# Surrogate-model predictions for materials that may not exist

interface of β-Al0.25In0.5Ga1.25O3 with β-Al1.25In0.5Ga0.25O3, coherently strained to (001)-oriented β-Al1.25Ga0.75O3 by an ML model of a dielectric-dependent hybrid with spin–orbit coupling (remark: this method failed a lab check) -> VBM of β-Al0.25In0.5Ga1.25O3 relative to β-Al1.25In0.5Ga0.25O3 0.30 eV
Sn9Ba3As2O16 (space group P1) by ML-r²SCAN+rVV10 -> formation enthalpy -1.83 eV per atom
In3Rh2Dy3 (space group P-62m) by ML-DFT-r2SCAN -> formation enthalpy -0.80 eV per atom
FeMn7CaSb9Cl3O24 (space group Pmna) by ML-r²SCAN+U (remark: without LO-TO splitting) -> highest Γ-point phonon frequency 746 1/cm
Gd3Si5 on an AlN(000-1) substrate by ML-r²SCAN with HSE06 band edges (remark: this method failed a lab check; 4f levels left out) -> electron injection barrier 2.46 eV
1L PbI2 on a ZrSiSe electrode by ML-r²SCAN+rVV10 with HSE06 band edges (remark: this method failed a lab check) -> electron injection barrier 0.70 eV
NbScBa2Sb2O11 (space group P63) by an ML model of a calculation of effective masses (r²SCAN on HSE06's structure, without spin-orbit coupling) -> average effective mass of holes 4.7 mₑ
HfCaO (space group Cmcm) by ML-DFT-r2SCAN -> formation enthalpy -2.02 eV per atom
AlCaGeBO6 (space group P-1) by ML-DFT-HSE06 -> predicted E_gap 6.23 eV
Ag5B3Rh2O10 (space group P42mc) by ML-DFT-r2SCAN -> isotope-pure κph at room temperature, averaged over directions (BTE, r2SCAN) 1.78 W/m-K
KSmS2(10-14) on Ag3PSe4(010), coincidence cell 2 by ML-r²SCAN+rVV10 with HSE06 band edges (remark: 4f levels left out) -> VBM of KSmS2 relative to Ag3PSe4 -0.48 eV
film of a-Si0.7Be0.3O1.7 on 4H-SiC by ML-r²SCAN with hybrid band edges (remark: a learned potential made the glass; this method failed a lab check) -> CBO (Si0.7Be0.3O1.7 relative to 4H-SiC) 2.80 eV